Estimated by a model fitted to DFT

With estimated HSE, we obtain for the carbon-chlorine pair (C_i–Cl_i) in θ-Al2O3 an E_b (energy released on pairing) for Fermi level in the middle of the gap of 1.23 eV.